Surrogate-model predictions

| Crystal | Space group | Case | Functional | Result |
|---|---|---|---|---|
| α-aluminum(III) oxide | R-3c | substitutional Be on the Al site paired with substitutional S on the O site | ML-HSE06 | binding energy (positive if they attract) (Be_Al(-1) + S_O(+2) → Be_Al–S_O(+1)) 2.14 eV |
| 2H-MoS2 | P63/mmc | Se on S's site next to interstitial F | surrogate HSE06 | binding energy (positive if they attract) (Se_S(0) + F_i(-1) → Se_S–F_i(-1)) -0.03 eV |
| beta-gallium sesquioxide | C2/m | substitutional B on the Ga site paired with substitutional W on the Ga site | ML-estimated HSE06 | binding energy (positive if they attract) (B_Ga(0) + W_Ga(+3) → B_Ga–W_Ga(+3)) 0.43 eV |
| α-quartz silicon(IV) oxide | P3_221 | substitutional C on the O site paired with N at an interstitial site | ML-estimated HSE06 | binding energy (positive if they attract) (Fermi level at the valence band's top) 1.3 eV |
| bixbyite In2O3 | Ia-3 | Ca on In's site next to Zn on In's site | ML-HSE06 | binding energy (positive if they attract) (Fermi level at mid-gap) -0.09 eV |
| monoclinic zirconium(IV) oxide | - | substitutional La on the Zr site paired with a vacancy on the Zr sublattice | estimated HSE06 | binding energy (positive if they attract) (La_Zr(0) + v_Zr(0) → La_Zr–v_Zr(0)) 1.32 eV |
| wurtzite GaN | P63mc | interstitial Be next to interstitial N | ML-HSE06 | binding energy (positive if they attract) (between neutral defects) 3.25 eV |
| aluminium nitride | - | substitutional As on the N site paired with Fe at an interstitial site | ML-estimated HSE06 | binding energy (positive if they attract) (Fermi level at the conduction band's bottom) 0.34 eV |
| 4H-carborundum | - | substitutional Ta on the C site paired with Co at an interstitial site | ML-predicted HSE06 | binding energy (positive if they attract) (Ta_C(0) + Co_i(0) → Ta_C–Co_i(0)) 1.22 eV |
| polar orthorhombic hafnium(IV) oxide | Pca2_1 | substitutional Sc on the Hf site paired with substitutional Si on the Hf site | ML-HSE06 | binding energy (positive if they attract) (Sc_Hf(-1) + Si_Hf(-2) → Sc_Hf–Si_Hf(-3)) -0.11 eV |
| elemental silicon | - | substitutional Be paired with substitutional Pd | estimated HSE06 | binding energy (positive if they attract) (Fermi level at mid-gap) 1.22 eV |
| α-tin(II) oxide | - | substitutional C on the Sn site paired with substitutional N on the O site | ML-HSE06 | binding energy (positive if they attract) (C_Sn(0) + N_O(-1) → C_Sn–N_O(-1)) 0.47 eV |
| HfZrO4 | Pc | B on Zr's site next to Mg on Zr's site, an ordered alloy | ML-HSE06 | binding energy (positive if they attract) (Fermi level at the host's own trapped hole's level) 1.04 eV |
| indium gallium zinc oxide | P2/m | substitutional Si on the O site paired with a vacancy on the O sublattice, an ordered alloy | ML-HSE06 | binding energy (positive if they attract) (Si_O(+2) + v_O(+2) → Si_O–v_O(+4)) -0.14 eV |
| anatase titanium(IV) oxide | I4_1/amd | substitutional Cl on the O site paired with substitutional N on the O site | ML-HSE06 | binding energy (positive if they attract) (Cl_O(+1) + N_O(-1) → Cl_O–N_O(0)) 0.13 eV |
| CuAu-I ordered InGaAs2 | P-4m2 | substitutional Na on the Ga site paired with vanadium at an interstitial site, an ordered alloy | ML-predicted HSE06 | binding energy (positive if they attract) (Na_Ga(-2) + vanadium_i(+2) → Na_Ga–vanadium_i(0)) 1.58 eV |